Neural-network predictions for known or invented materials (not simulated directly)

Task: estimate the ML-r2SCAN+rVV10 result for HfBAlOx glass (Hf:B:Al = 41:31:28) (remark: a learned potential made the glass).
Answer: density 5.94 g/cm³

Task: estimate the ML-r2SCAN+rVV10 result for GaLiMgOx glass (Ga:Li:Mg = 69:24:7) (remark: a learned potential made the glass).
Answer: density 4.53 g/cm³

Task: estimate the ML-r2SCAN+rVV10 result for Sn–Ge–Si–Te glass (33 at.% Sn, 34 at.% Ge, 14 at.% Si and 19 at.% Te) (remark: a learned potential made the glass).
Answer: density 5.45 g/cm³

Q: What does ML-r2SCAN+rVV10 give for amorphous In85Sn11Mg4 oxide (remark: a learned potential made the glass)?
A: The density is 6.77 g/cm³.

Q: What does ML-r2SCAN give for Co–B–P glass (57 at.% Co, 20 at.% B and 23 at.% P) (remark: a learned potential made the glass)?
A: The density is 7.14 g/cm³.

Q: What does ML-r2SCAN+rVV10 give for Ge–Si–Se glass (22 at.% Ge, 6 at.% Si and 72 at.% Se) (remark: a learned potential made the glass)?
A: The density is 3.95 g/cm³.

Task: estimate the ML-r2SCAN result for non-crystalline Zr–Nb–Ge (48 at.% Zr, 33 at.% Nb and 19 at.% Ge) (remark: a learned potential made the glass).
Answer: density 7.10 g/cm³

Task: estimate the ML-r2SCAN+rVV10 result for In–Ge–Sb–Se glass (10 at.% In, 22 at.% Ge, 14 at.% Sb and 54 at.% Se) (remark: a learned potential made the glass).
Answer: density 5.11 g/cm³

Task: estimate the ML-r2SCAN+rVV10 result for titanium lanthanum oxide glass (La/(Ti+La) = 0.21) (remark: a learned potential made the glass).
Answer: density 4.57 g/cm³

Task: estimate the ML-r2SCAN+rVV10 result for amorphous W64Ge32Sc4 oxynitride with 38% N (remark: a learned potential made the glass).
Answer: density 6.58 g/cm³

Q: What does ML-r2SCAN+rVV10 give for TiBiOx glass (Ti:Bi = 66:34) (remark: a learned potential made the glass)?
A: The density is 5.94 g/cm³.

Task: estimate the ML-r2SCAN+rVV10 result for Hf-Sc-Al-O-N glass (cation ratio Hf:Sc:Al = 69:20:11, N/(N+O) = 0.5) (remark: a learned potential made the glass).
Answer: density 8.35 g/cm³

Task: estimate the ML-r2SCAN+rVV10 result for Zn–Te–S glass (22 at.% Zn, 61 at.% Te and 17 at.% S) (remark: a learned potential made the glass).
Answer: density 5.17 g/cm³

Task: estimate the ML-r2SCAN+rVV10 result for amorphous Si17Zr54Se29 (remark: a learned potential made the glass).
Answer: density 5.84 g/cm³

Q: What does ML-r2SCAN give for Ti–Ni–Si–B glass (20 at.% Ti, 9 at.% Ni, 64 at.% Si and 7 at.% B) (remark: a learned potential made the glass)?
A: The density is 4.34 g/cm³.

Task: estimate the ML-r2SCAN result for non-crystalline Zr–Si–B (88 at.% Zr, 6 at.% Si and 6 at.% B) (remark: a learned potential made the glass).
Answer: density 6.33 g/cm³

Q: What does ML-r2SCAN+rVV10 give for TiTeAlOx glass (Ti:Te:Al = 66:21:13) (remark: a learned potential made the glass)?
A: The density is 4.21 g/cm³.

Q: What does ML-r2SCAN+rVV10 give for Lu-Hf-Si-O-N glass (cation ratio Lu:Hf:Si = 44:44:12, N/(N+O) = 0.39) (remark: a learned potential made the glass)?
A: The density is 9.06 g/cm³.

Q: What does ML-r2SCAN+rVV10 give for amorphous Hf55Cr24Zr21 oxide (remark: a learned potential made the glass)?
A: The density is 7.36 g/cm³.

Q: What does ML-r2SCAN give for non-crystalline Fe–Ta–P (76 at.% Fe, 8 at.% Ta and 16 at.% P) (remark: a learned potential made the glass)?
A: The density is 8.35 g/cm³.

Task: estimate the ML-r2SCAN+rVV10 result for SiAlMgOx glass (Si:Al:Mg = 48:35:17) (remark: a learned potential made the glass).
Answer: density 2.66 g/cm³

Task: estimate the ML-r2SCAN+rVV10 result for As–Sb–Te–Se glass (29 at.% As, 8 at.% Sb, 37 at.% Te and 26 at.% Se) (remark: a learned potential made the glass).
Answer: density 5.18 g/cm³

Q: What does ML-r2SCAN+rVV10 give for amorphous Zr74Si26 oxynitride with 17% N (remark: a learned potential made the glass)?
A: The density is 4.80 g/cm³.

Task: estimate the ML-r2SCAN+rVV10 result for SiScOx glass (Si:Sc = 69:31) (remark: a learned potential made the glass).
Answer: density 2.67 g/cm³